{"formula": "Fm-3m Al(111) on Fm-3m ZrO2(111), fit 2", "xc": "ML-r²SCAN+rVV10", "remark": "this method failed a lab check", "work of separation W_sep [J/m^2]": 0.90}
{"formula": "film of rhombohedral KPrS2(10-14) on orthorhombic BaMgF4(010)", "xc": "ML-r²SCAN+rVV10", "remark": "this method failed a lab check", "work of separation W_sep [J/m^2]": 0.58}
{"formula": "film of orthorhombic YF3(010) on cubic AlAs(110)", "xc": "ML-r²SCAN+rVV10", "remark": "this method failed a lab check", "work of separation W_sep [J/m^2]": 0.64}
{"formula": "film of trigonal SnSe2(0001) on tetragonal AgGaSe2(110)", "xc": "ML-r²SCAN+rVV10", "remark": "this method failed a lab check", "work of separation W_sep [J/m^2]": 0.21}
{"formula": "P213 CoSi(100) on I41md TaAs(001)", "xc": "ML-r²SCAN+rVV10", "remark": "this method failed a lab check", "work of separation W_sep [J/m^2]": 4.60}
{"formula": "P63mc AlN(10-10) on R-3 BaSnF6(11-20)", "xc": "ML-r²SCAN+rVV10", "remark": "this method failed a lab check", "work of separation W_sep [J/m^2]": 1.54}
{"formula": "film of cubic RbBr(100) on trigonal MgBr2(0001)", "xc": "ML-r²SCAN+rVV10", "remark": "this method failed a lab check", "work of separation W_sep [J/m^2]": 0.16}
{"formula": "film of cubic YP(100) on C49 ZrSi2(010)", "xc": "ML-r²SCAN+rVV10", "remark": "this method failed a lab check", "work of separation W_sep [J/m^2]": 1.93}
{"formula": "film of cubic Mo3Ge(100) on orthorhombic ScGe(111)", "xc": "ML-r²SCAN+rVV10", "remark": "this method failed a lab check", "work of separation W_sep [J/m^2]": 3.15}
{"formula": "film of hexagonal Ti5Si3(0001) on monoclinic NiPS3(001)", "xc": "ML-r²SCAN+rVV10", "remark": "this method failed a lab check", "work of separation W_sep [J/m^2]": 2.76}
{"formula": "Pnma SrCO3(001) on R-3m Ca2AsI(0001)", "xc": "ML-r²SCAN+rVV10", "remark": "this method failed a lab check", "work of separation W_sep [J/m^2]": 0.19}
{"formula": "film of monoclinic Nb2Se(001) on cubic BeSe(100)", "xc": "ML-r²SCAN+rVV10", "remark": "this method failed a lab check", "work of separation W_sep [J/m^2]": 0.82}
{"formula": "film of rhombohedral CaCO3(21-34) on orthorhombic LiC(101), coincidence cell 2", "xc": "ML-r²SCAN+rVV10", "remark": "this method failed a lab check", "work of separation W_sep [J/m^2]": 0.72}
{"formula": "film of tetragonal ZnSnP2(110) on orthorhombic AlGaN2(100) [wurtzite (11-20)]", "xc": "ML-r²SCAN+rVV10", "remark": "this method failed a lab check", "work of separation W_sep [J/m^2]": 1.38}
{"formula": "P42/mnm IrO2(100) on Fm-3m Mg2Sn(110)", "xc": "ML-r²SCAN+rVV10", "remark": "this method failed a lab check", "work of separation W_sep [J/m^2]": 3.24}
{"formula": "film of fcc Al(111) on orthorhombic Pd3B(010)", "xc": "ML-r²SCAN+rVV10", "remark": "this method failed a lab check", "work of separation W_sep [J/m^2]": 3.69}